Approximate values from a learned model for known or invented materials:

ML-r²SCAN run on Ti6NbPd5 (F-43m) finished: product of resistivity and mean free path = 15.1 ×10⁻¹⁶ Ω m²
ML-r²SCAN run on Mg2Au2Ga3 (C2/m) finished: product of resistivity and mean free path = 13.0 ×10⁻¹⁶ Ω m²